Rough figures, taken from calculations and perturbed at random

Crystal, Case, Theory, Remark, Result
monoclinic HfO2, La on the Hf site paired with Nb at a Hf site, approximate HSE06, the host may rearrange around La_Hf(+2), binding energy with the Fermi level at the host's own trapped hole's level -0.33 eV
wurtzite GaN, B_Ga-Sc_Ga pair, approximate HSE06, -, binding energy (positive if they attract) (between neutral defects) -0.24 eV